Q: What does ML-r²SCAN give for Pt$_{5}$Zn (C2/m)?
A: The elastic constant (C12) is 209 GPa.

Q: What does ML-r²SCAN give for Ba6Sr2Fe3RuC8 (I4/mmm)?
A: The elastic constant (C12) is 27 GPa.

Task: estimate the ML-r²SCAN result for YSc$_{4}$Zn$_{13}$InAg$_{2}$ (P4$_{2}$/nnm).
Answer: elastic constant (C12) 56 GPa

Task: estimate the ML-r2SCAN+U result for Sr$_{3}$LiCe$_{2}$PuO$_{10}$ (Pnma).
Answer: elastic constant (C12) 74 GPa

Q: What does ML-r²SCAN give for Na2SrThF8 (I-4m2)?
A: The elastic constant (C12) is 40 GPa.

Q: What does ML-r²SCAN give for Zr6ZnBi2 (P-62m)?
A: The elastic constant (C12) is 79 GPa.

Task: estimate the ML-r²SCAN result for GaB$_{12}$C$_{2}$ (Cm).
Answer: elastic constant (C12) 89 GPa

Task: estimate the ML-r²SCAN result for Ta3Nb21Mo16C8 (Cmcm).
Answer: elastic constant (C12) 157 GPa

Task: estimate the ML-r²SCAN result for Gd2SiO5 (Pnma).
Answer: elastic constant (C12) 98 GPa

Q: What does ML-r²SCAN give for C$_{4}$H$_{6}$O$_{2}$N$_{4}$ (Cmcm)?
A: The elastic constant (C12) is 23 GPa.

Q: What does ML-r2SCAN+rVV10 give for Ca$_{8}$CeYTe$_{5}$S$_{5}$ (I4/m)?
A: The elastic constant (C12) is 26 GPa.

Task: estimate the ML-r²SCAN result for KBO2 (I213).
Answer: elastic constant (C12) 29 GPa

Task: estimate the ML-r2SCAN+rVV10 result for SbAs$_{3}$Se$_{6}$ (P2$_{1}$/m).
Answer: elastic constant (C12) 22 GPa

Task: estimate the ML-r²SCAN result for Hf$_{2}$Ga$_{3}$Zn (P4mm).
Answer: elastic constant (C12) 88 GPa

Q: What does ML-r2SCAN+U give for FePAuF$_{8}$ (Pmm2)?
A: The elastic constant (C12) is 16 GPa.

Q: What does ML-r2SCAN+rVV10 give for K$_{2}$BeSnS$_{4}$ (I$\bar{4}$)?
A: The elastic constant (C12) is 19 GPa.

Q: What does ML-r2SCAN+rVV10 and r2SCAN give for SrCaMgN$_{2}$ (Cmc2$_{1}$)?
A: The elastic constant (C12) is 53 GPa.

Q: What does ML-r²SCAN give for ThPdAl3 (I4mm)?
A: The elastic constant (C12) is 55 GPa.

Q: What does ML-r²SCAN give for ZrRu2B2 (Fddd)?
A: The elastic constant (C12) is 196 GPa.

Task: estimate the ML-r²SCAN result for tetragonal Hf2Pd2AlBi (I-42d).
Answer: elastic constant (C12) 95 GPa

Q: What does ML-r²SCAN give for V$_{5}$FePt$_{4}$ (P4/mmm)?
A: The elastic constant (C12) is 49 GPa.

Q: What does ML-r²SCAN give for Pd$_{9}$W (P4/nmm)?
A: The elastic constant (C12) is 142 GPa.

Q: What does ML-r²SCAN give for B$_{3}$Nb$_{2}$N$_{5}$S$_{2}$ (P42$_{1}$2)?
A: The elastic constant (C12) is 79 GPa.

Task: estimate the ML-r2SCAN+rVV10 result for Pd$_{2}$SI$_{2}$ (I4$_{1}$/amd).
Answer: elastic constant (C12) 16 GPa

Task: estimate the ML-r²SCAN result for Si$_{2}$BPt$_{9}$W$_{6}$C$_{3}$ (P1).
Answer: elastic constant (C12) 195 GPa

Q: What does ML-r²SCAN give for Si$_{6}$RhBi$_{2}$ (P$\bar{6}$2m)?
A: The elastic constant (C12) is 67 GPa.

Q: What does ML-r2SCAN+rVV10 give for K4MnAs2S8 (P2/c)?
A: The elastic constant (C12) is 14 GPa.

Task: estimate the ML-r²SCAN result for La5Cu5PtAu (C2/m).
Answer: elastic constant (C12) 55 GPa

Task: estimate the ML-r2SCAN+rVV10 result for Ag$_{2}$ZnSiTe$_{3}$S (Cm).
Answer: elastic constant (C12) 29 GPa

Task: estimate the ML-r²SCAN result for SrYAuSi3 (Fmmm).
Answer: elastic constant (C12) 35 GPa

Q: What does ML-r²SCAN give for Mg$_{5}$Cu$_{5}$Si$_{3}$Hg$_{3}$ (P4mm)?
A: The elastic constant (C12) is 49 GPa.

Q: What does ML-r²SCAN give for CaRh$_{2}$Al$_{4}$ (P4/ncc)?
A: The elastic constant (C12) is 89 GPa.